Rough figures, taken from calculations and perturbed at random

Compound & System & Functional & Binding energy of the complex formed via Ca_Hf(-2) + N_O(-1) → Ca_Hf–N_O(-3) [eV] \\
\hline
monoclinic HfO2 & Ca substituting for Hf with N occupying one O site as its nearest neighbour & approximate HSE06 & -0.65 \\